Surrogate-model predictions

monoclinic HfO2, Cu on Hf's site next to I on O's site; ML-HSE06 (remark: shallow levels aren't counted); +2/0 level relative to the VBM 1.54 eV
3C-SiC, B_Si-Mn_C pair; surrogate HSE06; binding energy of the +1 complex 2.74 eV